These calculated values have been blurred a little, so none is exact.

If approximate hybrid DFT (HSE06) is used for substitutional C on the Si site complexed with an interstitial H atom in α-quartz silica, the resulting (+1/−1) charge transition level above the VBM is about 4.84 eV.
Applied to substitutional Y on the Hf site in orthorhombic HfO2 (hafnium oxide) (Pca21, orthorhombic) (remark: the host may rearrange around Y_Hf(+1)), approximate DFT (r2SCAN) gives the (+1/0) charge transition level above the VBM as 0.3 eV.
For the (−1/−2) charge transition level above the VBM for substitutional N on the O site complexed with substitutional Zn on the Al site in α-alumina, the approximate hybrid DFT (HSE06) value is about 3.74 eV.
With exchange and correlation described by approximate DFT (r2SCAN), the (+2/+1) charge transition level above the VBM for substitutional Hf on the Al site complexed with substitutional La on the Al site in sapphire (alumina) is about -0.03 eV.
For the (0/−1) charge transition level above the VBM of Mg on Ga's site next to Zn on Ga's site in β-Ga2O3 (C2/m), approximate hybrid DFT (HSE06) yields 0.6 eV.
According to approximate hybrid DFT (HSE06), the (+1/0) charge transition level above the VBM for substitutional Ga on the Sn site in cassiterite (tin dioxide) equals 0.6 eV.
[approximate hybrid DFT (HSE06)] The (−1/−3) charge transition level above the VBM for Al on Hf's site next to Sr on Hf's site in monoclinic HfO2 (P21/c) (remark: the host may rearrange around Al_Hf–Sr_Hf(-1)) is about 1.5 eV.
Note on substitutional S on the O site complexed with an interstitial Cu atom in monoclinic hafnium oxide (P21/c, monoclinic) (remark: a level of S_O–Cu_i may be missing): (+2/+1) charge transition level above the VBM with approximate hybrid DFT (HSE06) is 2.0 eV.
Approximate DFT (r2SCAN) predicts the (+1/0) charge transition level above the VBM for substitutional Al on the Ga site complexed with substitutional Zn on the Ga site in monoclinic gallium oxide to be about -0.02 eV.
Estimated (+2/+1) charge transition level above the VBM for a Si antisite on the Hf site in hafnon (hafnium silicate) (remark: the host may rearrange around Si_Hf(+2)) (approximate DFT (r2SCAN)): -0.15 eV.
The short answer is that the approximate hybrid DFT (HSE06) (−1/−2) charge transition level above the VBM for C on Si's site next to interstitial Cu in α-quartz SiO2 (P3221) (remark: the host may rearrange around C_Si–Cu_i(-1); C_Si–Cu_i(-2) can rearrange into a lower defect; the host may rearrange around C_Si–Cu_i(-2); some electrons of C_Si–Cu_i(-2) may be the host's own; C_Si–Cu_i can rearrange into a lower defect) is about 7.2 eV.
As for Mg on Zn's site next to N on O's site in InGaZnO4 (P2/m, an ordered alloy) (remark: Mg_Zn–N_O(+4) has rearranged away from the named sites; Mg_Zn–N_O(+4) may not be converged), the (+4/0) charge transition level above the VBM with approximate DFT (r2SCAN) comes out at -0.1 eV.
According to approximate DFT (r2SCAN), the (0/−2) charge transition level above the VBM for substitutional F on the O site complexed with substitutional Si on the Sc site in cubic scandium oxide equals 4.4 eV.
Density functional theory with approximate DFT (r2SCAN) puts the (0/−1) charge transition level above the VBM for substitutional B on the Ga site complexed with substitutional Mg on the Ga site in wurtzite gallium nitride (P63mc, hexagonal) at about -0.1 eV.
With the approximate DFT (r2SCAN) functional, the (0/−2) charge transition level above the VBM for a vacancy on the Sc sublattice complexed with an interstitial H atom in cubic scandium oxide works out to 0.95 eV.
